Estimates, from a fitted model

For each compound: ML-estimated fundamental band gap [eV]; ML-estimated modulus of elasticity [gigapascals]; ML-estimated heat of formation [eV atom⁻¹]
Mg0.04Ba0.96O [Fm-3m, No. 225] = 4.20 90 -2.86
Ba2Sb2O7 = 3.83 180 -2.40
Li3Mg2SbO6 = 5.18 180 -2.44
NdAl0.74Cr0.26O4 = 2.61 150 -3.15
Li2SrSiS4 = 4.34 61 -1.60
ErScO3 = 5.87 230 -3.94
La4FeSb2Te10 = 0.20 58 -1.10
Cs2Ho6HfAg2S13 = 2.04 71 -1.93
Si2Co3Rh3O13 = 2.04 160 -1.69
Rb4Ga2Se5 = 2.76 24 -1.22
Sr6Na2Cr2Hf2O17 [P63/mmc, No. 194] = 2.45 120 -2.94
Rb2Mg2SeBr4 = 4.64 26 -1.85
Zn0.8Cd0.2SnAs2 = 0.59 79 -0.22
KEuSiSe4 = 1.45 30 -1.34
Cs0.76Rb0.24PbI3 = 1.89 16 -1.05
GdInSeSO = 1.80 79 -2.03
Cs3Bi0.95Sb1.05Br9 = 2.38 19 -1.31
ZrCuSe2 = 0.88 74 -1.07
TiCdW3O12 = 3.26 110 -2.29
CaSmCuS3 [Pnma] = 2.34 80 -1.88
KYHgSe3 = 2.41 44 -1.38
Eu2TiO2Te2 = 0.69 70 -2.48
BaNdOSb = 1.14 71 -2.26
P2Pb4Si6O21 = 4.88 100 -2.57
Er1.85MgBi0.15S4 = 2.78 69 -2.04
ZnFeAsO = 0.50 100 -0.89
CaZrO0.28S2.72 [Pnma, No. 62] = 2.27 100 -2.18
Zn0.62Mn2.38O4 = 1.98 160 -2.01
GaAs0.94Bi0.06 = 1.04 110 -0.38
Ag2CdSiTe4 = 1.43 39 -0.21
Li0.15Be0.85Ge1.5In0.5N3 = 3.48 250 -0.54
Pr1.6La0.4Mn2Se2O3 = 1.44 110 -2.49